| crystal | space group | method | plasma frequency [eV] |
|---|---|---|---|
| Pd2Rh2Zr | Cmmm, orthorhombic | ML-r²SCAN | 4.94 |
| CuIrTi | I4mm, tetragonal | ML-r²SCAN | 2.94 |
| Sr10Nb5Te14Hf5 | C2/m, monoclinic | ML-r²SCAN | 1.38 |
| Zn3AgB2Pt4W3 | P1, triclinic | ML-r²SCAN | 3.19 |
| Ag2RhTi2 | P4/mbm, tetragonal | ML-r²SCAN | 2.81 |
| AgZn2Sc6Te12 | Pnnm, orthorhombic | ML-r²SCAN | 1.53 |
| SrMg2TePd9 | P-4m2 | ML-r²SCAN | 3.20 |
| Ir3S4 | C2/m | ML-r²SCAN | 1.63 |
| Sn2Pd4Ba3 | C2/m, monoclinic | ML-r²SCAN | 3.19 |
| Mo2TaAl2N6 | Cmcm, orthorhombic | ML-r²SCAN | 2.29 |
| Ti3AlSi2Rh7W3 | P4/m, tetragonal | ML-r²SCAN | 3.28 |
| Pt2Sb3Te | P-3m1 | ML-r2SCAN+rVV10 | 4.59 |
| In5Fe2Sc4 | P2/m, monoclinic | ML-r²SCAN | 3.64 |
| Ag3SiS4 | R3, rhombohedral | ML-r²SCAN | 1.67 |
| ZnCu8 | I4/mmm, tetragonal | ML-r²SCAN | 8.43 |
| Rh14Ru5Ga5 | Immm, orthorhombic | ML-r²SCAN | 3.31 |
| Ga3SbAs2 | P4_2/mmc, tetragonal | ML-r2SCAN+rVV10 | 1.68 |
| Al2Ir4TiSi | P4/mmm, tetragonal | ML-r²SCAN | 4.64 |
| Ca4LaIn7HAu4 | I-4m2 | ML-r²SCAN | 3.38 |
| Ca4Zr2In3Sb3Rh14 | Cmmm, orthorhombic | ML-r²SCAN | 2.80 |
| Sc3Pd2Ge4 | C2/m | ML-r²SCAN | 3.00 |
| Sn4Pd3La2Si | P-4m2, tetragonal | ML-r²SCAN | 3.71 |
| Ni7Zr4Si6 | Im-3m, cubic | ML-r²SCAN | 1.99 |
| AgSF | P-1, triclinic | ML-r²SCAN | 2.18 |